Estimates, from a fitted model

# ML-estimated coefficient of thermal conductivity [W/mK]; ML-estimated volume per atom [Å^3]; ML-estimated formation enthalpy [eV/atom]; ML-estimated modulus of elasticity [GPa]
Co11Re4Sn3O19: 3.99 11.2 -1.30 155
Zr1.12Ir0.98Sb0.828As0.072: 6.7 20 -1.01 183
H12SO3F12: 1.13 10.1 -1.59 14.3
NiPd5: 74 14.2 -0.02 154
Li5Sn3F15: 3.72 11.4 -2.93 68
K5Al2F11: 1.89 15.8 -3.49 45.0
Hg0.9Mg0.1Se: 0.72 28 -0.33 37.9
NaBiSeO: 0.92 21 -1.11 59
GaBi3O6: 1.37 15.1 -1.44 94
SbTe3Ge: 0.69 31 -0.13 39.0
ScSbO4: 28.2 11.5 -2.65 256
FeRb6C4O6 (P2_12_12_1): 1.21 20 -1.32 31.9
WS1.95Se0.05: 86 17.8 -0.88 102
Ag0.07ICu0.93: 1.00 28 -0.34 37.3
K6AlSb3: 0.78 37 -0.57 19.6
FeCd2: 21.5 18.2 0.12 81
BaCl0.4Br1.6: 0.94 33 -2.71 33.8
PdSe5O9F8: 1.40 14.9 -1.19 26.4
KYb0.98Er0.02F4: 2.28 15.1 -3.92 73
LaRh4B8: 19.9 10.6 -0.48 304
Ba0.24Sr0.76Sn5: 9.9 29 -0.35 44.2
Ti3Fe0.27Ga0.73: 5.6 16.2 -0.29 148
Yb5Al2As6: 1.90 23 -1.18 86
NbS4Ta3: 13.6 16.5 -1.09 212
CsGe2BO6: 2.56 14.1 -2.22 115
Al0.8In0.2As: 12.4 24 -0.53 97
Zn7GeAs6: 2.48 20 -0.26 92
Cu3Sn0.34Sb0.66S4: 2.11 19.5 -0.33 69
K4Sr6Co8Cu3O22: 2.42 13.8 -1.83 103
Al0.77B0.23N: 15.9 9.6 -1.48 346
K4Ca3Br10: 1.07 34 -2.25 23.6
Ta2CuSe6: 3.13 22 -0.72 54